Neural-network predictions for possibly hypothetical materials (not first-principles results):

KBiAu2Se2 (P-3m1) by ML-HSE06 => predicted bandgap energy 0.00 eV